These calculated values have been blurred a little, so none is exact.

Note that the approximate HSE06 metastable acceptor level (0/1−) below Ec for the O_N–Hf_Si pair in β-silicon nitride (remark: the host may rearrange around Hf_Si–O_N(-1)) is 1.97 eV.
The approximate HSE06 metastable donor level (1+/0) below Ec for In on Cd's site next to interstitial H in zinc-blende CdTe (F-43m) is about 0.65 eV.
Here the metastable triple acceptor level (2−/3−) below Ec for Al on Hf's site next to Sr on Hf's site in monoclinic HfO2 (P21/c) is given by approximate HSE06 as 3.83 eV.
For the metastable transition level (3−/4−) below Ec for the P_Si–O_N pair in β-silicon nitride (remark: some electrons of O_N–P_Si(-4) may be the host's own; O_N–P_Si(-4) may not be converged), the approximate HSE06 value is about 0.99 eV.
Using approximate HSE06, we find that the metastable donor level (1+/0) below Ec for the Cu_i–Hf_Si pair in quartz (silicon dioxide) (No. 154) is 1.51 eV.
The predicted metastable acceptor level (0/1−) below Ec for Sn on Hf's site next to interstitial O in monoclinic HfO2 (P21/c), using approximate HSE06, is about 2.47 eV.
For the metastable transition level (3−/4−) below Ec for the Mg_Ti–Mg_Ti pair in anatase titania, the approximate HSE06 value is about 2.80 eV.
The approximate HSE06 prediction for the metastable triple acceptor level (2−/3−) below Ec of Ga on Zr's site next to Si on Zr's site in monoclinic ZrO2 (P21/c) (remark: some electrons of Ga_Zr–Si_Zr(-3) may be the host's own; the host may rearrange around Ga_Zr–Si_Zr(-3)) is 0.3 eV.
Our approximate HSE06 estimate of the metastable double acceptor level (1−/2−) below Ec for Be on Al's site next to interstitial H in zinc-blende AlAs (F-43m) (remark: Be_Al–H_i(-2) is lower with its parts further apart) is 1.23 eV.
At the approximate HSE06 level, the metastable transition level (3−/4−) below Ec for Ba on Hf's site next to Mg on Hf's site in monoclinic HfO2 (P21/c) is 3.4 eV.
